compound	space group	case	theory	E_f (close antisite pair) [eV]
BiPa2S6	P-1	Bi/Pa site exchange, charge: 0	ML-r2SCAN+rVV10	1.1
Ca2CoIr	R3m	Ir/Ca site exchange, charge: 0	ML-r²SCAN	3.6
Pa2Sn5Ge	P4/mmm	Ge/Pa site exchange, charge: 0	ML-r²SCAN	2.2
PtI	P-3m1	I and Pt on each other's sites, charge: 0	ML-r²SCAN	3.3
Sr4Sn3ZrO12	P-1	Sn/Zr site exchange, charge: 0	ML-r²SCAN	0.0
ThCoSn	P-62m	Co/Sn site exchange, charge: 0	ML-r²SCAN	2.1
HfCr2B2	I4/mmm	Cr/B site exchange, charge: 0	ML-r²SCAN	3.4
Ti5AuIn4	P4/mmm	Ti and Au on each other's sites, charge: 0	ML-r²SCAN	0.9